The following values are all machine-learning estimates of the named functional's results, rather than calculations or measurements. Some random noise has been added.

Property: segregation energy (energy change on moving the dopant from inside the semiconductor to its most stable interface site); system: substitutional boron on the Si site located at the SiGe(100)/PdTe (relaxed from COD 1538227) boundary (remark: an idealized interface); ML-predicted r2SCAN value: -0.3 eV.
At the ML-predicted HSE06 level, the complex binding energy (neutral defects, positive means attraction) for the Cu_i-Ag_i complex in 4H-SiC is about 1.7 eV.
Property: sequential binding energy (energy with which the preformed neutral cluster holds one further neutral interstitial); system: the defect in diamond cubic elemental silicon (Fd-3m) made by adding the sodium interstitial to a vacant site bordered by two B in substitutional positions; ML-predicted HSE06 value: 3.7 eV.
Evaluating the segregation energy (energy change on moving the dopant from inside the semiconductor to its most stable interface site) for interstitial titanium sitting between the PtIn2 (relaxed from COD 9009697) film and the Si(111) surface (remark: an idealized interface) with ML-predicted r2SCAN gives -1.9 eV.
With ML-predicted HSE06, the E_b (neutral defects, energy released on pairing) for a pair made of an interstitial Sc atom and a substitutional Co dopant (Sc(i)–Co(Si)) in Si-I is about 2.1 eV.
The ML-predicted HSE06 data give the complex binding energy (neutral pair from neutral constituents, positive = bound) for P_O–Co_i in monoclinic ZrO2 as 2.8 eV.
Estimated association energy for neutral defects (positive = bound) for a Be_Ge-Mn_i pair in Ge (ML-predicted HSE06): 1.8 eV.
ML-predicted HSE06 predicts the binding energy of the complex (positive if bound) for neutral defects for Crᵢ–Zrᵢ in 3C-SiC to be 3.0 eV.
Method: ML-predicted r2SCAN; property: work of separation (relaxed separated slabs minus the joined interface, per unit area, with the impurity on its preferred side); structure: an overlayer of Mo(110) on NbC(001) with aluminum at 0.21 monolayer coverage at the buried interface (remark: not checked against measurements); value: 2.2 J/m2.
At the ML-predicted HSE06 level, the binding energy (positive if they attract) (between neutral defects) for the Al_i-Si_Hf associate in ordered Hf0.5Zr0.5O2 (Pc, alloy in an ordered configuration) is about 2.56 eV.
The ML-predicted r²SCAN+rVV10 value of the work of adhesion (energy per area to part the interface into relaxed surfaces, leaving the impurity where the energy is lower) for an overlayer of Al(111) on HfSi2(101) with phosphorus impurities at 1.1e15 cm⁻² at the buried interface (remark: this method has passed no lab check, and failed one on pairs that react) is 1.51 J/m2.
Entry for Yb on Si(111) with the H_i defect at the interface (remark: an idealized interface): ML-predicted r2SCAN dopant segregation energy (best interface site relative to the semiconductor interior, negative if the interface is preferred) = about -1.7 eV.
If ML-predicted HSE06 is used for a single hafnium atom replacing Te and an extra palladium atom on the monolayer on neighbouring sites in 1L MoTe2 (remark: all defects neutral), the resulting pair binding energy is 1.71 eV.
ML-predicted r2SCAN | substitutional silicon on the Ge site at the plane of contact between Ti5Ge3 and Ge(100) (remark: an idealized interface) | solute segregation energy (energy with the dopant at its preferred interface site less that with it in the semiconductor) | -0.28 eV
Within ML-predicted r²SCAN+rVV10, the work of separation (relaxed separated slabs minus the joined interface, per unit area, with the impurity on its preferred side) for Cu(111) on N-terminated tungsten carbide-structured TaN(0001) with hydrogen at a dose of 7.7e14 cm^-2 between them (remark: this method has passed no lab check, and failed one on pairs that react) comes to 0.9 J/m2.
